Task: estimate the ML-DFT-HSE06 result for amorphous Ta58Si29Y13 oxide (remark: a learned potential made the glass).
Answer: predicted gap with tail states 4.88 eV

Task: estimate the ML-r2SCAN+rVV10 result for a-(B0.51La0.49)2O3 (remark: a learned potential made the glass).
Answer: E-modulus 71 GPa

Q: What does ML-DFT-r2SCAN give for the (010) surface of Al5Zr2 in Cmcm?
A: The specific surface energy is 1.46 J m-2.

Task: estimate the ML-r2SCAN with HSE06's shift result for a-Hf-Al-O (cation ratio Hf:Al = 71:29) (remark: a learned potential made the glass; this method failed a lab check).
Answer: predicted optical band gap (Tauc) 5.60 eV